Task: estimate the ML-r2SCAN shifted to the HSE06 gap + spin-orbit coupling result for IrNiP₂Sb₅Sr₁₁ [No. 176].
Answer: long-wavelength birefringence 0.34

Task: estimate the ML-r2SCAN shifted to the HSE06 gap + spin-orbit coupling result for At₂O₂Sr₃ [No. 2].
Answer: long-wavelength birefringence 0.033

Task: estimate the ML-r2SCAN shifted to the HSE06 gap result for Nd3Si2O8F [Pnma].
Answer: long-wavelength birefringence 0.0158

Q: What does ML-r2SCAN shifted to the HSE06 gap give for F₂SSc₂Te [No. 4]?
A: The long-wavelength birefringence is 0.31.

Task: estimate the ML-r2SCAN shifted to the HSE06 gap + spin-orbit coupling result for Sr4BiNO [I4mm].
Answer: long-wavelength birefringence 0.071

Q: What does ML-r2SCAN shifted to the HSE06 gap give for magnesium mercury sulfide (Mg₂HgS₃) [No. 43]?
A: The long-wavelength birefringence is 0.0141.

Task: estimate the ML-r2SCAN shifted to the HSE06 gap result for thallium chromium oxide (Tl₂CrO₄) [No. 62].
Answer: long-wavelength birefringence 0.046

Q: What does ML-r2SCAN shifted to the HSE06 gap give for AsGaHNa [No. 156]?
A: The long-wavelength birefringence is 0.52.